# Predictions of a model fitted to DFT for real and hypothetical materials (not first-principles results)

We ran ML-HSE06 on Cd₂MgO₃ in Cmc2₁ and found that its estimated energy gap is 2.16 eV.
We ran ML-HSE06 on Cs₁₆Se₇O₂₉ in P1 and found that its estimated energy gap is 4.70 eV.
When La₇BiO₁₂ in I2₁2₁2₁ is calculated with ML-HSE06, the estimated energy gap is 4.09 eV.
When (NH₄)₂ThW₆(Se₂)₆Se₂Cl₁₄ in R-3 is calculated with ML-HSE06+D3, the estimated energy gap is 2.16 eV.
We ran ML-HSE06 on PdIrO₂ in R-3m and found that its estimated energy gap is 0.00 eV.
When Ga₂SiNiIr₂ in P2/c is calculated with ML-HSE06, the estimated energy gap is 0.00 eV.
We ran ML-DD-r2SCANH with spin-orbit coupling on Be₂CuCd₂O₅ in I-4m2 and found that its estimated energy gap is 2.61 eV.
When Rb₂CaH₄ in I4/mmm is calculated with ML-DD-RSH-CAM with spin-orbit coupling, the estimated energy gap is 6.22 eV.
When GaTaO4 in I41md is calculated with ML-HSE06, the estimated energy gap is 4.12 eV.
When CsLi₃I₃Cl in P6₃ is calculated with ML-DD-r2SCANH with spin-orbit coupling, the estimated energy gap is 6.64 eV.
When Bi₅Os₂O₁₂ in C2/m is calculated with ML-HSE06, the estimated energy gap is 0.96 eV.
When SnGe₇Se₈ in Pnma is calculated with ML-GW (G0W0@r2SCAN), the estimated energy gap is 1.49 eV.
When Tb₂CrAs₂S₆ in Pca2₁ is calculated with ML-HSE06 (remark: 4f levels left out), the estimated energy gap is 0.96 eV.
When Ca₂MgGaO in P4/mmm is calculated with ML-HSE06, the estimated energy gap is 0.00 eV.
We ran ML-HSE06 on Sc₃SeS₂ in Immm and found that its estimated energy gap is 0.00 eV.
We ran ML-HSE06 on Ag2BiSnF8 in P2/m and found that its estimated energy gap is 1.73 eV.
When TlTcO₄ in Pbcn is calculated with ML-HSE06, the estimated energy gap is 3.53 eV.
We ran ML-HSE06+D3 on ZrTiCS in P6₃mc and found that its estimated energy gap is 0.00 eV.
We ran ML-HSE06 on V2SiTe4 in P21/c and found that its estimated energy gap is 1.09 eV.
We ran ML-DD-r2SCANH with spin-orbit coupling on MgPtCl₄ in P-1 and found that its estimated energy gap is 4.28 eV.
When Zn3GaAlO6 in R3m is calculated with ML-HSE06, the estimated energy gap is 3.44 eV.
When Al6Zn5Sb2Te8Se3 in Cc is calculated with ML-HSE06, the estimated energy gap is 2.19 eV.
We ran ML-HSE06 on NdV₃O₉ in C2/m (remark: 4f levels left out) and found that its estimated energy gap is 3.93 eV.
When SrCa₇As₁₄P₂ in P1 is calculated with ML-HSE06, the estimated energy gap is 1.12 eV.